Estimates from a network trained on simulations for possibly hypothetical materials (not simulated directly)

## Fe₄CdMn₆LaO₂₂ [R3m, no. 160]
ML-r2SCAN+U results
mean electron effective mass: 2.53 electron masses

## ErYTeSeO₉ [I4₁/a, no. 88]
ML-r2SCAN+rVV10 results
mean electron effective mass: 0.59 electron masses

## LaBO3 [P-1]
ML-DFT (r2SCAN) results
mean electron effective mass: 10.6 electron masses

## LaTlS₂ [C2, no. 5]
ML-DFT (r2SCAN) results
mean electron effective mass: 1.00 electron masses

## La₂CaSiGe₂S₉ [P2₁/c, no. 14]
ML-r2SCAN+rVV10 results
mean electron effective mass: 1.91 electron masses

## CdCPH₆I₃ [Pm, no. 6]
ML-DFT (r2SCAN) results
mean electron effective mass: 0.44 electron masses

## FrTl2I3 [P-3m1]
ML-r2SCAN+rVV10 results
mean electron effective mass: 0.42 electron masses

## RbCsGe₂Br₂Cl₄ [P2₁/m, no. 11]
ML-r2SCAN+rVV10 results
mean electron effective mass: 0.53 electron masses